TiSeO3·F2O (space group P21/c) by ML-r²SCAN and r²SCAN+rVV10 => high-frequency dielectric constant 3.37